Predictions of a model fitted to DFT for known or invented materials:

- Ti2Ge4Ru3 [#12]: ML-r²SCAN λ × ρ_0 28 ×10⁻¹⁶ Ω m²
- Cr2IrPt9 [Im-3m]: ML-r²SCAN transport spin polarization 15 %
- sodium monoxide [#225]: ML-r²SCAN minimum lattice thermal conductivity κ_min 1.3 W/m-K
- V5Cr3 [Cmmm]: ML-r²SCAN net magnetic moment μ 0.05 μ_B/atom
- cubic pyrochlore calcium pyrotantalate, fluorine at an interstitial site: ML-r2SCAN, against HSE06's band edges ionisation energy of the defect's deepest level with respect to the closer band edge 0.9 eV
- La9Y21AlO46 [#6]: ML-r²SCAN stiffness coefficient c11 222 GPa
- HfGeO [#186]: ML-r2SCAN+rVV10 net magnetic moment μ 0.00 μ_B/atom
- YMoB [#62]: ML-r²SCAN stiffness coefficient c11 205 GPa
- Ge3Ir2S3 [#148], oxygen-for-sulfur substitution, in the growth that favours it most: ML-r2SCAN with HSE06 band edges (remark: further charges may be stable) formation energy at the VBM for charge state 0 1.4 eV
- YSeI [#156]: ML-r²SCAN r2SCAN band gap without spin-orbit coupling 2.5 eV
- CaAs2O6 [P63/mcm]: ML-r²SCAN c_V(298 K) 0.54 J g⁻¹ K⁻¹
- zinc selenate [#62]: ML-r2SCAN+U lattice vibrational free energy at 200 K 59 meV atom⁻¹